Surrogate-model predictions

| Formula | Symmetry | System | Theory | Migration barrier [eV] |
|---|---|---|---|---|
| 3C-SiC | F-43m, no. 216 | O diffusing interstitially, q=-2 | estimated DFT (r2SCAN) | 2.89 |
| zinc-blende BAs | F-43m, no. 216 | migration of the Ca_{B}–V_{B} pair, q=+2 | ML-estimated DFT (r2SCAN) | 3.53 |
| zinc-blende CdTe | F-43m, no. 216 | Si diffusing interstitially, q=-2 | surrogate hybrid DFT (HSE06) | 0.9 |
| α-quartz SiO2 | P3_221, no. 154 | Au diffusing interstitially, q=+3 | ML-estimated DFT (r2SCAN) | 0.63 |